Approximate values from a learned model

tetragonal TaSbS₄ (I4₁/amd), (101) face, from the bulk band edges
functional: ML-DFT-r2SCAN
ionization energy: 5.43 eV

monoclinic CsPuO₄ (P2₁/c), (100) face, from the bulk band edges
functional: ML-DFT-HSE06
ionization energy: 5.31 eV

rhombohedral NiSnF₆ (R3̄), (0001) face, from the bulk band edges
functional: ML-r2SCAN+U
ionization energy: 10.31 eV

cubic InN (Fm3̄m), (311) face, from the bulk band edges
functional: ML-DFT-HSE06
ionization energy: 5.57 eV

monoclinic Np₃Cu₃I₄Cl₂₀ (C2/c), (111) face, from the bulk band edges
functional: ML-DFT-HSE06
ionization energy: 7.33 eV

monoclinic InTaO₄ (P2/c), (010) face, from the bulk band edges
functional: ML-DFT-r2SCAN
ionization energy: 7.31 eV

triclinic Sr₂La₂Cr₃WO₁₂ (P1̄), (001) face, from the bulk band edges
functional: ML-DFT-HSE06
ionization energy: 3.50 eV

tetragonal EuBi₂O₄Cl (P4/mmm), (100) face, from the bulk band edges
functional: ML-DFT-HSE06
ionization energy: 6.39 eV

tetragonal RbBaSnNbO₆ (P4/nmm), (112) face, from the bulk band edges
functional: ML-DFT-HSE06
ionization energy: 7.20 eV

orthorhombic NiGe₂O₅ (Cmcm), (001) face, from the bulk band edges
functional: ML-r2SCAN+U
ionization energy: 6.72 eV

tetragonal Na₂B₄O₇ (I4₁cd), (112) face, from the bulk band edges
functional: ML-DFT-HSE06
ionization energy: 7.66 eV

Rb2S3 (Cmc21), (132) surface, from the bulk band edges
functional: ML-DFT-r2SCAN
ionization energy: 3.77 eV